Q: What does ML-r2SCAN+rVV10 with HSE06 band edges give for the point defect Ga_Cu in Cu2BeSiTe4 in I-42m (at the defect's most favorable μ limit) (remark: further charges may be stable)?
A: The formation energy with the Fermi level at midgap is 1.77 eV.

Q: What does ML-r2SCAN with HSE06 band edges give for the point defect V_As in Be2Ge2AsP3 in C2 (remark: further charges may be stable)?
A: The (0/-) CTL above the VBM is 0.92 eV.